# Approximate values from a learned model for materials that may not exist (not first-principles results)

Calculations on RbAgMnCl4 (space group P2_1/m, no. 11) with ML-r2SCAN+U+rVV10 yield a predicted energy gap of 3.5 eV.

With ML-r2SCAN, we obtain for Rh2Al7 (space group Fddd, no. 70) a plasma frequency ωp of 3.2 eV.

Calculations on Mg6ZrO8 (space group P1) with ML-GW (G₀W₀@r2SCAN) yield a predicted energy gap of 7.4 eV.

With ML-r2SCAN+rVV10 with HSE06 band edges, we obtain for tetragonal K2PtCl4(001) on a hexagonal AlN(10-10) substrate a valence-band offset (K2PtCl4 minus AlN) of -0.3 eV.

Calculations on CuMg2O3 (space group P4/nmm) with ML-r2SCAN+U yield a CBM effective mass of 1.1 mₑ.

With ML-r2SCAN with HSE06 band edges, we obtain for ScGe deposited on Cd2SeTe(110) (remark: this method failed a lab check) an n-type SBH of -0.3 eV.

With an ML model of a learned potential, we obtain for Y0.47Si0.46Al0.07OxNy glass (N/(N+O) = 0.1) a ρ of 3.9 g/cm3.

With ML-r2SCAN+rVV10, we obtain for Y0.56Sc0.41Ti0.03O1.515 glass (remark: a learned potential made the glass) an elastic modulus of 122 GPa.

Calculations on Hf_Tb in TbErAg2Se4 (space group Cmm2, no. 35) with ML-DD-RSH-CAM (remark: further charges may be stable; 4f levels left out) yield an acceptor ionization energy (0/-1) of 2.1 eV.

Calculations on a crystalline PdRe gate electrode on amorphous HfO2 with ML-r2SCAN (remark: a learned potential made the glass) yield an unrelaxed work of separation of 1.9 J/m^2.

With ML-HSE06, we obtain for V_Te in Cs3TaTe4 (space group P-43m, no. 215) (remark: further charges may be stable) an acceptor ionization energy (0/-1) of 2.6 eV.

Calculations on La_Ba in BaMoO4 (space group I4_1/a, no. 88) with ML-HSE06 (remark: further charges may be stable) yield a (+1/0) charge transition level above the VBM of 4.6 eV.

Calculations on the InP0.9375Sb0.0625–Al0.875Ga0.125As0.1875Sb0.8125 heterointerface (substrate: InAs(001)) with ML-HSE06 + spin-orbit coupling (remark: this method failed a lab check) yield a valence-band offset (InP0.9375Sb0.0625 minus Al0.875Ga0.125As0.1875Sb0.8125) of -0.3 eV.

Calculations on Zr_Sc in Sc2O3 (space group Ia-3, no. 206) with ML-HSE06 (remark: further charges may be stable) yield an acceptor ionization energy (0/-1) of 5.3 eV.

With ML-HSE06 + spin-orbit coupling, we obtain for the In0.25Ga0.75As–GaAs0.5Sb0.5 heterointerface (substrate: InP(001)) (remark: this method failed a lab check) a conduction-band offset (GaAs0.5Sb0.5 minus In0.25Ga0.75As) of 0.4 eV.

Calculations on Be2MoSe4 (space group P-42m) with ML-r2SCAN+rVV10 yield a formation energy of -0.6 eV per atom.